Estimated by a model fitted to DFT

P3̄m1 NiTe₂(0001) grown on Pnma PbCl₂(001)
functional: ML-r2SCAN+rVV10
remark: this method failed a lab check: work of separation
work of separation: 0.27 J/m²

Fm-3m KI(100) on R-3c IrF3(10-14)
functional: ML-r2SCAN+rVV10
work of separation: 1.21 J/m²

Cmce Ga(111) on Fm-3m Ni(110)
functional: ML-r2SCAN+rVV10
work of separation: 4.04 J/m²

P3̄m1 CaI₂(0001) grown on I4̄2d MgGeP₂(110)
functional: ML-r2SCAN+rVV10
work of separation: 0.18 J/m²

Fm3̄m Pt(100) grown on R3̄m RbErS₂(101̄4)
functional: ML-r2SCAN+rVV10
remark: this method failed a lab check: work of separation
work of separation: 1.53 J/m²

graphite-structured C(0001) covered by Au(111)
functional: ML-r2SCAN+rVV10
remark: this method failed its lab check
work of separation: 0.47 J/m²

Cmcm BaPd(010) grown on P2₁/m Ta₂Se₃(101̄)
functional: ML-r2SCAN+rVV10
work of separation: 0.97 J/m²

P63/mmc MgMoN2(0001) on P21/c SrBiO3(011)
functional: ML-r2SCAN+rVV10
work of separation: 3.4 J/m²

Pm-3m SrHg(110) on R-3m PtTe(0001)
functional: ML-r2SCAN+rVV10
work of separation: 1.25 J/m²

Fm-3m Pd(100) on Fm-3m Al(111)
functional: ML-r2SCAN+rVV10
work of separation: 4.75 J/m²

Im-3m Mo(100) on Pm-3m AuZn(100)
functional: ML-r2SCAN+rVV10
work of separation: 4.54 J/m²

I4/mcm CuAl₂(101) grown on Pm3̄m KMgF₃(100)
functional: ML-r2SCAN+rVV10
remark: this method failed a lab check: work of separation
work of separation: 0.48 J/m²